A fitted model's guesses for known or invented materials (not calculations).

| compound | symmetry | theory | total infrared intensity [km/mol] |
|---|---|---|---|
| monoclinic ScAs₃Se₆ | #11 | ML-r²SCAN+rVV10 and r²SCAN | 4084 |
| Ti3Pd4Sb4 | I-42m | ML-DFT (r2SCAN) | 2580 |